Surrogate-model predictions

3C-silicon carbide, Li_i–Ni_i center
functional: ML-predicted HSE06
binding energy (positive if bound) for neutral pair from neutral constituents: 0.29 eV